monoclinic Fr8Ca4Zn9Cr3F48 (P2_1, #4)
functional: ML-r2SCAN meta-GGA
plasma frequency: 0.27 eV

orthorhombic BaZnSn2 (Pmmm, #47)
functional: ML-r2SCAN meta-GGA
plasma frequency: 4.29 eV

cubic Hf2U3TaNb6Bi4C8 (Fm-3m, #225)
functional: ML-r2SCAN meta-GGA
plasma frequency: 2.35 eV

orthorhombic RhGaTe2 (Pmn2_1, #31)
functional: ML-r2SCAN meta-GGA
plasma frequency: 1.91 eV

orthorhombic Mn4AlGa3 (Pmmm, #47)
functional: ML-r2SCAN meta-GGA
plasma frequency: 3.67 eV

orthorhombic Zn2InO4 (Imma, #74)
functional: ML-r2SCAN+U
plasma frequency: 1.88 eV

orthorhombic Mn4In12Sn6Bi3 (Cmmm, #65)
functional: ML-r2SCAN meta-GGA
plasma frequency: 3.43 eV

orthorhombic Sr6PdAu5 (Pmm2, #25)
functional: ML-r2SCAN meta-GGA
plasma frequency: 4.24 eV

tetragonal La2Pd3SnGe4 (P-4m2, #115)
functional: ML-r2SCAN meta-GGA
plasma frequency: 3.76 eV

tetragonal Au2VAl (I4/mmm, #139)
functional: ML-r2SCAN meta-GGA
plasma frequency: 3.56 eV

Sr2Fe5Zn2 (P4/mmm)
functional: ML-r2SCAN meta-GGA
plasma frequency: 3.22 eV

monoclinic TaNi4Ru3 (C2/m, #12)
functional: ML-r2SCAN meta-GGA
plasma frequency: 3.74 eV

monoclinic Er5GaS4 (P2_1/m, #11)
functional: ML-r2SCAN+rVV10
plasma frequency: 3.54 eV

tetragonal Nb4ZnAs7 (I-4m2, #119)
functional: ML-r2SCAN meta-GGA
plasma frequency: 2.33 eV

tetragonal Fe4PtAl5 (P4/mmm, #123)
functional: ML-r2SCAN meta-GGA
plasma frequency: 3.13 eV

V3Ir (Fm-3m)
functional: ML-r2SCAN meta-GGA
plasma frequency: 3.99 eV

tetragonal Ca4Zr6Ni3Sn4 (P4_2/nnm, #134)
functional: ML-r2SCAN meta-GGA
plasma frequency: 1.92 eV

tetragonal LaGa6Co2Ni4 (P4_2/nmc, #137)
functional: ML-r2SCAN meta-GGA
plasma frequency: 3.25 eV

trigonal Y2Hf9Fe6Cu16Rh2 (P-3m1, #164)
functional: ML-r2SCAN meta-GGA
plasma frequency: 2.18 eV

tetragonal RbCo22Ga4 (P4/mmm, #123)
functional: ML-r2SCAN meta-GGA
plasma frequency: 3.94 eV

hexagonal BaRu2In9 (P6/mmm, #191)
functional: ML-r2SCAN meta-GGA
plasma frequency: 2.87 eV

trigonal Pt2TeSe4 (P3m1, #156)
functional: ML-r2SCAN meta-GGA
plasma frequency: 2.53 eV

tetragonal Sc2ZrCu3 (P4/mmm, #123)
functional: ML-r2SCAN meta-GGA
plasma frequency: 4.30 eV

tetragonal Zr2MoRh (P4/mmm, #123)
functional: ML-r2SCAN meta-GGA
plasma frequency: 5.05 eV